Formula & Space group & System & Functional & Activation energy for migration [eV] \\
\hline
TlGdSe2 & P63/mmc & Se migration by the interstitial mechanism, charge: 2, path: the easiest & ML-HSE06 on a learned potential's paths & 0.50 \\
ordered Sc$_3$Al$_{4.5}$Ga$_{2.5}$P$_{10}$ & No. 1 & V$_\text{Al}$ migration, ion charge: 3, path: the easiest & ML-HSE06 on a learned potential's paths & 1.45 \\
C$_{23}$H$_{32}$O$_6$ & No. 1 & V$_\text{H}$ migration, ion charge: 2, path: the easiest & ML-r2SCAN on a learned potential's paths & 0.66 \\
LaOs$_2$Be$_2$ & No. 70 & V$_\text{Be}$ migration, path: the easiest & ML-r2SCAN on a learned potential's paths & 1.92 \\
Ni6PtO8 & Fm-3m & Ni migration by the vacancy mechanism, charge: 2, path: the easiest & ML-r2SCAN+U on a learned potential's paths & 1.06 \\
CaZnOSe & No. 186 & V$_\text{Se}$ migration, ion charge: 3, path: the easiest & ML-r2SCAN on a learned potential's paths & 1.21 \\
Sr$_3$Ti$_2$O$_7$ & No. 139 & V$_\text{O}$ migration, ion charge: -2, path: the easiest & ML-r2SCAN on a learned potential's paths & 0.70 \\
lutetium sesquioxide & No. 60 & V$_\text{O}$ migration, ion charge: -2, path: the easiest & ML-r2SCAN on a learned potential's paths & 0.91 \\